Estimated by a model fitted to DFT

According to ML-HSE06, Ga at a site normally held by Sn and a single Mn atom replacing Sn side by side in litharge-type SnO has an association energy for Ga_Sn(-1) + Mn_Sn(0) → Ga_Sn–Mn_Sn(-1) of 0.06 eV.
According to ML-predicted HSE06, Be replacing a Ge atom paired with Hf on the Ge site in α-quartz GeO2 (remark: shallow levels aren't counted) has a E(+1/0) − E_VBM of 0.79 eV.
According to ML-HSE06, vacancy-mediated C_Te (V_Te partner) with charge 0 in zinc-blende CdTe has a long-range migration barrier of 1.81 eV.
At the ML-estimated HSE06 level, C on the O sublattice and the F_O substitutional defect on neighbouring sites in MgO (Fm-3m) (remark: shallow levels aren't counted) shows a transition level above valence band (+3/+2) of 1.87 eV.
According to surrogate HSE06, In in place of one Si atom beside substitutional Al on the Si sublattice in 4H-SiC (remark: shallow levels aren't counted) has a 0/-1 level relative to the VBM of 0.35 eV.
According to estimated HSE06, a complex of substitutional Al on the Si sublattice and interstitial N in α-quartz SiO2 (remark: shallow levels aren't counted) has a 0/-1 ionization level above the VBM of 4.2 eV.
At the ML-estimated HSE06 level, Lu at a Hf site paired with a Ni atom at an interstitial site in HfO2 (Pca21) shows a binding energy (positive if they attract) (between neutral defects) of 3.08 eV.
At the surrogate HSE06 level, a pair made of Hf incorporated on the Zn sublattice and vanadium in an interstitial position in ZnO (zinc oxide) shows a binding energy (positive if they attract) (Hf_Zn(+2) + vanadium_i(+1) + 2 e⁻ → Hf_Zn–vanadium_i(+1)) of -0.39 eV.
According to ML-predicted HSE06, the Hf_Mo-K_i complex in bulk 2H-MoS2 has a binding energy for Hf_Mo(-1) + K_i(+1) → Hf_Mo–K_i(0) of 0.52 eV.
At the ML-HSE06 level, one Ni atom in an interstitial position adjacent to the Ni_i defect in rutile TiO2 (remark: shallow levels aren't counted) shows a ε(+4/+2) − E_V of 1.71 eV.
According to estimated HSE06, interstitial iron beside a sulfur atom occupying a silicon site in silicon (remark: shallow levels aren't counted) has a thermodynamic +2/+1 level above the valence band of 0.32 eV.
At the ML-HSE06 level, P at a site normally held by O and Y on the Zr sublattice side by side in monoclinic ZrO2 (remark: shallow levels aren't counted) shows a +1/0 level, VBM-referenced of 2.77 eV.
According to surrogate HSE06, Ca on the In site paired with S in place of one O atom in c-In2O3 has an energy released by the reaction Ca_In(-1) + S_O(+6) → Ca_In–S_O(+5) of 3.08 eV.
At the ML-HSE06 level, a complex of Cu at an interstitial site and Mn occupying one Ga site at nearest-neighbour separation in wurtzite GaN (P63mc) (remark: shallow levels aren't counted) shows a location of ε(+2/+1) above the valence band edge of 0.39 eV.
At the surrogate HSE06 level, the O_i defect and Al at a site normally held by C side by side in C (Fd-3m) shows a binding energy (positive if they attract) (Al_C(0) + O_i(0) → Al_C–O_i(0)) of 2.07 eV.
At the ML-predicted HSE06 level, a complex of a Ti_Ga substitution and a Ga atom at an interstitial site in monoclinic Ga2O3 shows a binding energy with the Fermi level at the host's own trapped hole's level of -0.92 eV.